Estimated by a model fitted to DFT

| formula | theory | remark | result |
|---|---|---|---|
| Pm-3n V3Sb(110) on Ccce AuSn4(110) | ML-predicted r2SCAN+rVV10 | - | work of separation (WoS) 3.6 J/m2 |
| film of TbHg (111) [Pm$\bar{3}$m] on Ru$_{7}$B$_{3}$ (10$\bar{1}$0) [P6$_{3}$mc] | ML-predicted r2SCAN+rVV10 | - | work of separation (WoS) 4.1 J/m2 |
| Mo (110)/WSi$_{2}$ (001) stack | ML-predicted r2SCAN+rVV10 | this method has passed no lab check, and failed one on pairs that react | interfacial cleavage energy 4.7 J/m2 |
| film of PtSb (10$\bar{1}$0) [P6$_{3}$/mmc] on LiBr (100) [Fm$\bar{3}$m] | ML-predicted r2SCAN+rVV10 | this method failed a lab check: work of separation | work of separation (WoS) 0.2 J/m2 |
| film of Ta$_{3}$Al$_{2}$C (100) [P4$_{1}$32] on Po (100) [Pm$\bar{3}$m] | ML-predicted r2SCAN+rVV10 | - | work of separation (WoS) 2 J/m2 |
| film of ScAl$_{3}$ (100) [Pm$\bar{3}$m] on ScRh$_{3}$ (100) [Pm$\bar{3}$m] | ML-predicted r2SCAN+rVV10 | - | work of separation (WoS) 6.4 J/m2 |
| film of TaSi$_{2}$ (10$\bar{1}$0) [P6$_{4}$22] on Be (10$\bar{1}$0) [P6$_{3}$/mmc] | ML-predicted r2SCAN+rVV10 | - | work of separation (WoS) 2.9 J/m2 |
| film of Mo$_{3}$Si (111) [Pm$\bar{3}$n] on SrMg (111) [Pm$\bar{3}$m] | ML-predicted r2SCAN+rVV10 | - | work of separation (WoS) 2.5 J/m2 |
| P63/mmc Lu(0001) on P21/c Co2Al9(011) | ML-predicted r2SCAN+rVV10 | - | work of separation (WoS) 3.3 J/m2 |
| film of Y$_{4}$C$_{5}$ (010) [Pbam] on RuO$_{2}$ (110) [P4$_{2}$/mnm] | ML-predicted r2SCAN+rVV10 | - | work of separation (WoS) 4.3 J/m2 |
| film of ErSb (100) [Fm$\bar{3}$m] on Co$_{2}$AlSi$_{2}$ (01$\bar{1}$1) [P$\bar{3}$m1] | ML-predicted r2SCAN+rVV10 | - | work of separation (WoS) 1.6 J/m2 |
| film of HoTl (110) [Pm$\bar{3}$m] on Sr (10$\bar{1}$0) [P6$_{3}$/mmc] | ML-predicted r2SCAN+rVV10 | - | work of separation (WoS) 1.4 J/m2 |